Estimates for ideal, clean interfaces

Compound  Method  Work of separation [J/m²]
Bi2Ir2O7(100)/Hf3Te2(001) interface  ML-r2SCAN+rVV10  0.5
Rb2CaH4(001)/hexagonal CdS(11-20) interface  ML-r2SCAN+rVV10  0.5